At the ML-r²SCAN level, monoclinic Be$_2$In$_2$Se$_3$O (#5) (absolute temperature 300 K) shows a k$_L$ (no isotope scattering) of 5.7 W/m-K.
At the ML-r²SCAN+rVV10 level, rhombohedral RbGdS$_2$ (#166) (absolute temperature 300 K) shows a k$_L$ (no isotope scattering) of 4.4 W/m-K.
According to ML-r²SCAN, cubic (H$_3$O)$_2$RbAlF$_6$ (#205) (absolute temperature 300 K) has a k$_L$ (no isotope scattering) of 1.40 W/m-K.
According to ML-r²SCAN, rhombohedral ScAl$_7$O$_{12}$ (#161) has an isotropic average of the lattice thermal conductivity tensor at room temperature without isotopic disorder (phonon Boltzmann equation, r2SCAN meta-GGA) of 16.7 W/m-K.
At the ML-r²SCAN+U level, triclinic NaMgScTeO$_6$ (#2) (absolute temperature 300 K) shows a k$_L$ (no isotope scattering) of 3.3 W/m-K.
At the ML-r²SCAN+rVV10 level, monoclinic AgMnInSe3 (#8) (300 K) shows a k$_L$ (no isotope scattering) of 1.03 W/m-K.
According to ML-r²SCAN, orthorhombic K$_3$CuSn$_4$ (#59) has an isotropic average of the lattice thermal conductivity tensor at room temperature without isotopic disorder (phonon Boltzmann equation, r2SCAN meta-GGA) of 0.63 W/m-K.
According to ML-r²SCAN, tetragonal MgZnSnO$_4$ (#95) (absolute temperature 300 K) has a k$_L$ (no isotope scattering) of 16.1 W/m-K.
At the ML-r²SCAN+rVV10 level, orthorhombic K$_{10}$Mg$_2$Pd$_3$O$_{10}$ (#71) (absolute temperature 300 K) shows a k$_L$ (no isotope scattering) of 2.20 W/m-K.
According to ML-r²SCAN, orthorhombic caesium arsenate (Cs$_3$AsO$_4$) (#62) (temperature: 300) has an isotropic average of the lattice thermal conductivity tensor at room temperature without isotopic disorder (phonon Boltzmann equation, r2SCAN meta-GGA) of 0.48 W/m-K.
According to ML-r²SCAN+rVV10, trigonal CsFeAlH$_6$ (#164) has an isotropic average of the lattice thermal conductivity tensor at room temperature without isotopic disorder (phonon Boltzmann equation, r2SCAN meta-GGA) of 6.3 W/m-K.
According to ML-r²SCAN+rVV10, orthorhombic Sr$_2$OI$_2$ (#72) (absolute temperature 300 K) has a k$_L$ (no isotope scattering) of 1.04 W/m-K.
At the ML-r²SCAN+rVV10 level, Sr2Ga14Te5S14 (P-4) (at 300 K) shows a k$_L$ (no isotope scattering) of 1.30 W/m-K.
According to ML-r²SCAN, MgCd2Zn2S5 (I-4m2) has an isotropic average of the lattice thermal conductivity tensor at room temperature without isotopic disorder (phonon Boltzmann equation, r2SCAN meta-GGA) of 8.7 W/m-K.
At the ML-r²SCAN level, tetragonal Zn$_2$CdIn$_6$Ge$_3$N$_{12}$ (#81) (absolute temperature 300 K) shows a k$_L$ (no isotope scattering) of 33 W/m-K.
At the ML-r²SCAN level, monoclinic MgGaF$_5$ (#15) shows an isotropic average of the lattice thermal conductivity tensor at room temperature without isotopic disorder (phonon Boltzmann equation, r2SCAN meta-GGA) of 4.6 W/m-K.